ML-r2SCAN gives lanthanum platinum phosphide (La₂Pt₆P₃) (I4₁/amd) a volume of 18.2 A^3/atom. ML-r2SCAN+U shifted to the HSE06 gap predicts that FeCu2V3(SiO4)6 (P1) has a RI (long-wavelength limit) of 2.13. ML-r2SCAN gives TaMo₂Pt₈W₇ intermetallic (P3̄m1) a ρλ of 12.4 ×10⁻¹⁶ Ω m². ML-r2SCAN gives Ag3CoO6 (R3) a bandwidth of the spin-wave dispersion of 83 meV.